Machine-learning estimates, not calculations

Formula  Theory  Work per unit area to separate the interface into two free surfaces [J/m^2]
FePt(001) [P4/mmm] on an YSi(001) [Cmcm] substrate  estimated r2SCAN+rVV10  3.5
Cmcm Gd3NbO7(010) on P21/m Zn3Mo2O9(001)  estimated r2SCAN+rVV10  1.7